Task: estimate the ML-r2SCAN+D3 result for non-crystalline Se0.59As0.12Si0.12S0.12Sb0.05 (remark: a learned potential made the glass).
Answer: formation energy -0.2 eV/atom

Q: What does ML-DFT-r2SCAN give for non-crystalline Ge0.87Al0.13O1.94 (remark: a learned potential made the glass)?
A: The formation energy is -2.2 eV/atom.

Q: What does ML-r2SCAN+D3 give for non-crystalline Se0.47Sb0.21As0.17Ge0.15 (remark: a learned potential made the glass)?
A: The formation energy is -0.1 eV/atom.

Q: What does ML-r2SCAN+D3 give for non-crystalline Se0.94Sb0.06 (remark: a learned potential made the glass)?
A: The formation energy is 0.1 eV/atom.

Task: estimate the ML-r2SCAN+D3 result for non-crystalline Se0.46Ge0.29Te0.15Ga0.1 (remark: a learned potential made the glass).
Answer: formation energy -0.2 eV/atom

Q: What does ML-DFT-r2SCAN give for non-crystalline Al0.65Y0.23Ta0.12O1.62 (remark: a learned potential made the glass)?
A: The formation energy is -3.3 eV/atom.

Task: estimate the ML-r2SCAN+D3 result for non-crystalline As0.32S0.29Ge0.24Si0.15 (remark: a learned potential made the glass).
Answer: formation energy -0.1 eV/atom

Q: What does ML-DFT-r2SCAN give for amorphous Si45La25Sc20Ta10 oxide (remark: a learned potential made the glass)?
A: The formation energy is -3.3 eV/atom.

Q: What does ML-DFT-r2SCAN give for non-crystalline La0.65Al0.2Si0.15O1.58 (remark: a learned potential made the glass)?
A: The formation energy is -3.5 eV/atom.

Q: What does ML-r2SCAN+D3 give for non-crystalline Se0.51Te0.29As0.12Ge0.08 (remark: a learned potential made the glass)?
A: The formation energy is 0.0 eV/atom.

Task: estimate the ML-DFT-r2SCAN result for non-crystalline silicon aluminum oxynitride (Al/(Si+Al) = 0.37, N/(N+O) = 0.2) (remark: a learned potential made the glass).
Answer: formation energy -2.5 eV/atom

Q: What does ML-r2SCAN+D3 give for amorphous As17Si19S49Sb15 (remark: a learned potential made the glass)?
A: The formation energy is -0.4 eV/atom.

Q: What does ML-DFT-r2SCAN give for non-crystalline Si0.41Sr0.35Al0.24O1.53 (remark: a learned potential made the glass)?
A: The formation energy is -3.2 eV/atom.

Task: estimate the ML-DFT-r2SCAN result for non-crystalline La0.58Si0.25Sc0.17O1.63 (remark: a learned potential made the glass).
Answer: formation energy -3.5 eV/atom

Q: What does ML-DFT-r2SCAN give for non-crystalline Si0.45Al0.37Sc0.18O1.72 (remark: a learned potential made the glass)?
A: The formation energy is -3.1 eV/atom.

Task: estimate the ML-r2SCAN+D3 result for non-crystalline As0.55Se0.27Te0.1Ga0.08 (remark: a learned potential made the glass).
Answer: formation energy 0.0 eV/atom

Q: What does ML-DFT-r2SCAN give for non-crystalline magnesium silicon oxynitride (Si/(Mg+Si) = 0.39, N/(N+O) = 0.29) (remark: a learned potential made the glass)?
A: The formation energy is -2.3 eV/atom.

Task: estimate the ML-r2SCAN+D3 result for non-crystalline As0.5Se0.29Te0.13Ga0.08 (remark: a learned potential made the glass).
Answer: formation energy 0.0 eV/atom

Task: estimate the ML-r2SCAN+D3 result for non-crystalline S0.41Te0.23Ge0.19Si0.17 (remark: a learned potential made the glass).
Answer: formation energy -0.3 eV/atom

Task: estimate the ML-DFT-r2SCAN result for amorphous Ta66Si34 oxynitride with 21% N (remark: a learned potential made the glass).
Answer: formation energy -2.5 eV/atom

Q: What does ML-DFT-r2SCAN give for non-crystalline Si0.5La0.29Sc0.21O1.75 (remark: a learned potential made the glass)?
A: The formation energy is -3.3 eV/atom.

Task: estimate the ML-DFT-r2SCAN result for amorphous Sb52Y31Al17 oxide (remark: a learned potential made the glass).
Answer: formation energy -2.6 eV/atom

Task: estimate the ML-r2SCAN+D3 result for amorphous Ga10S90 (remark: a learned potential made the glass).
Answer: formation energy -0.1 eV/atom

Q: What does ML-DFT-r2SCAN give for non-crystalline aluminum oxynitride (N/(N+O) = 0.35) (remark: a learned potential made the glass)?
A: The formation energy is -2.4 eV/atom.

Q: What does ML-DFT-r2SCAN give for non-crystalline silicon yttrium lanthanum aluminum oxynitride (Y/(Si+Y+La+Al) = 0.11, La/(Si+Y+La+Al) = 0.07, Al/(Si+Y+La+Al) = 0.05, N/(N+O) = 0.05) (remark: a learned potential made the glass)?
A: The formation energy is -3.0 eV/atom.

Q: What does ML-r2SCAN+D3 give for non-crystalline Se0.36Si0.27S0.13Sb0.12As0.12 (remark: a learned potential made the glass)?
A: The formation energy is -0.3 eV/atom.

Q: What does ML-DFT-r2SCAN give for non-crystalline silicon yttrium scandium oxynitride (Y/(Si+Y+Sc) = 0.32, Sc/(Si+Y+Sc) = 0.14, N/(N+O) = 0.15) (remark: a learned potential made the glass)?
A: The formation energy is -3.0 eV/atom.

Task: estimate the ML-r2SCAN+D3 result for amorphous Ge20Ga20Si17S38Se5 (remark: a learned potential made the glass).
Answer: formation energy -0.3 eV/atom

Task: estimate the ML-DFT-r2SCAN result for non-crystalline Si0.63La0.25Y0.12O1.81 (remark: a learned potential made the glass).
Answer: formation energy -3.2 eV/atom

Task: estimate the ML-DFT-r2SCAN result for amorphous Se91Al9 oxynitride with 30% N (remark: a learned potential made the glass).
Answer: formation energy -1.2 eV/atom

Task: estimate the ML-DFT-r2SCAN result for non-crystalline silicon tantalum titanium oxide (Si₀.₇₉Ta₀.₁₅Ti₀.₀₆O₂.₀₇₅) (remark: a learned potential made the glass).
Answer: formation energy -2.9 eV/atom

Q: What does ML-r2SCAN+D3 give for non-crystalline Te0.58Ge0.2As0.18Si0.04 (remark: a learned potential made the glass)?
A: The formation energy is 0.1 eV/atom.